Task: estimate the ML-r2SCAN+rVV10 with HSE06 band edges result for the Pt₃Sn(111)–Li₂O(110) (antifluorite type) interface.
Answer: n-type Schottky barrier height 4.00 eV

Q: What does ML-r2SCAN+rVV10 with HSE06 band edges give for the Os(0001)–MgF₂(100) (rutile type) interface?
A: The n-type Schottky barrier height is 3.25 eV.

Q: What does ML-r2SCAN+rVV10 with HSE06 band edges give for W(110) on Li2CO3(001) (zabuyelite structure)?
A: The n-type Schottky barrier height is 3.71 eV.

Task: estimate the ML-r2SCAN+rVV10 with HSE06 band edges result for the Tl(0001)–Bi₂O₃(010) (bismite type) interface.
Answer: n-type Schottky barrier height 1.01 eV

Task: estimate the ML-r2SCAN+rVV10 with HSE06 band edges result for the Mo(110)–SiC(110) (zinc blende structure) interface.
Answer: n-type Schottky barrier height 0.55 eV

Q: What does ML-r2SCAN+rVV10 with HSE06 band edges give for the Ag(001)–SiC(110) (zinc blende structure) interface?
A: The n-type Schottky barrier height is 0.58 eV.

Q: What does ML-r2SCAN+rVV10 with HSE06 band edges give for the Pd(111)–Si₃N₄(101̄0) (α-silicon nitride structure) interface?
A: The n-type Schottky barrier height is 4.43 eV.

Task: estimate the ML-r2SCAN+rVV10 with HSE06 band edges result for Al3Sc(111) on HfO2(101) (tetragonal zirconia structure).
Answer: n-type Schottky barrier height 1.87 eV

Q: What does ML-r2SCAN+rVV10 with HSE06 band edges give for the Bi(0001)–MgTiO₃(0001) (ilmenite type) interface?
A: The n-type Schottky barrier height is 2.55 eV.

Q: What does ML-r2SCAN+rVV10 with HSE06 band edges give for the Co(0001)–AlN(112̄0) (wurtzite type) interface?
A: The n-type Schottky barrier height is 2.95 eV.

Task: estimate the ML-r2SCAN+rVV10 with HSE06 band edges result for Zr(0001) on LaScO3(001) (orthorhombic perovskite structure).
Answer: n-type Schottky barrier height 1.30 eV

Q: What does ML-r2SCAN+rVV10 with HSE06 band edges give for the Fe(110)–LaOBr(001) (matlockite type) interface?
A: The n-type Schottky barrier height is 1.29 eV.